# Predictions of a model fitted to DFT (not first-principles results)

- SiLaOxNy glass (Si:La = 78:22, O:N = 82:18): ML-HSE06 (remark: a learned potential made the glass) estimated band gap (tail states included) 4.7 eV
- Sc4MnPt in P4/mmm: ML-r2SCAN B0 74 GPa